Estimates for ideal, clean interfaces

Q: What does estimated r2SCAN+rVV10 give for orthorhombic Ir3Si4 (100) with a cubic ZrIr3 (100) overlayer?
A: The work of separation per unit area is 5.56 J m-2.